These calculated values have been blurred a little, so none is exact

approximate HSE06 run on alpha-quartz SiO2 (P3221), complex of F at an O site and a missing Si atom finished: thermodynamic charge transition level (-1/-2) from the valence band = 4.88 eV